Note: every value here is a machine-learned estimate of the named method's result; none was calculated or measured. Some random noise has been added.

The solute segregation energy (energy with the dopant at its preferred interface site less that with it in the semiconductor) that surrogate r2SCAN assigns to one C atom in an interstitial position sitting between the amorphous Al2Ti2O7 film and the Si(001) surface (remark: an idealized interface; a learned potential made the glass) is -0.79 eV.
The total binding energy (neutral cluster relative to all its separate neutral parts, positive if bound) for a monovacancy with one C and two Se substituted in its first shell in Ge (Fd-3m), according to surrogate HSE06, is about 4.5 eV.
Note that the surrogate HSE06 complex binding energy (sum of the two neutral formation energies minus that of the neutral pair) for one Zr atom in an interstitial position immediately neighbouring the Br_As substitutional defect in In0.5Ga0.5As, with In and Ga in alternate (001) planes (the real alloy is mostly random) is 0.5 eV.
This section concerns Cu(001) on SiC(11-20) (4H structure) with H at an areal density of 13.1 nm^-2 between them (remark: this method failed its lab check), whose work of separation in surrogate r2SCAN+rVV10 is 0.79 J/m2.
In the case of a monovacancy with one N substituted in its first shell in germanium after capturing Ni at an interstitial site (remark: all defects neutral), the binding energy of the added interstitial from surrogate HSE06 is 3.09 eV.
Within the surrogate HSE06 approximation, the neutral complex binding energy for H on the O sublattice in the first coordination shell of the Sb_O substitutional defect in Y2O3 (Ia-3) takes the value 0.9 eV.
The surrogate r2SCAN+rVV10 functional places the separation energy per unit area (after relaxation, impurity kept on the side that minimizes the energy) for the Cd(0001)/molybdenum disilicide-type MoSi2(110) stack with a sheet density of 1.3e15 F atoms per cm² between the layers (remark: this method has passed no lab check, and failed one on pairs that react) at about 0.4 J/m2.
The surrogate HSE06 value of the neutral complex binding energy for zinc-blende AlAs with Ge occupying one Al site sitting right next to a single Nb atom replacing Al is about 0.8 eV.
